Surrogate-model predictions

* P42/mnm IrO2(101) on Cmcm CaTi2O4(021): surrogate r2SCAN+rVV10 interface separation energy 4.29 J/m²
* NiAl(110) deposited on Ta3N5(110): surrogate r2SCAN+rVV10 (remark: this method failed its lab check) work of interfacial separation per unit area 1.34 J/m²
* I4/mmm Mn2Au(001) on Pnma Ca2SiO4(100): surrogate r2SCAN+rVV10 (remark: this method failed a lab check: work of separation) interface separation energy 1.04 J/m²
* P6_3/mmc NbSe2(0001)/Pnnm PtGe2(110) interface: surrogate r2SCAN+rVV10 interface separation energy 0.62 J/m²
* Ce(111) deposited on Sr-terminated SrZrO3(010): surrogate r2SCAN+rVV10 (remark: this method failed a lab check: a work of adhesion's change between two substrates) work of interfacial separation per unit area 1.34 J/m²
* La(111) on BaWO4(001) (scheelite structure): surrogate r2SCAN+rVV10 (remark: this method failed a lab check: a work of adhesion's change between two substrates) work of interfacial separation per unit area 0.93 J/m²
* Im-3m K(111)/F-43m AlP(111)A interface: surrogate r2SCAN+rVV10 (remark: this method failed a lab check: work of separation) interface separation energy 0.82 J/m²
* Fm-3m Ag(110)/Fm-3m Pt(110) interface: surrogate r2SCAN+rVV10 interface separation energy 3.94 J/m²
* I4/m Ta4N5(001)/I4/mcm Fe2B(001) interface: surrogate r2SCAN+rVV10 interface separation energy 3.21 J/m²
* Immm Ti3B4(001)/P6_3/mmc InGaO3(10-10) interface: surrogate r2SCAN+rVV10 (remark: this method failed a lab check: work of separation) interface separation energy 2.27 J/m²
* P6_3/mmc Hf2S(0001)/P6_3/mmc Tc(10-10) interface: surrogate r2SCAN+rVV10 interface separation energy 4.87 J/m²
* P6/mmm CoSn(0001)/I4/mcm Ta2Si(112) interface: surrogate r2SCAN+rVV10 interface separation energy 4.59 J/m²